Estimates for ideal, clean interfaces

{"compound": "Bi(01-12)/SnWO4(010) stack", "method": "surrogate r2SCAN+rVV10", "remark": "this method failed a lab check: work of separation", "work of interfacial separation [J/m^2]": 0.27}
{"compound": "BaAg2(011)/Cu(110) stack", "method": "surrogate r2SCAN+rVV10", "work of interfacial separation [J/m^2]": 1.9}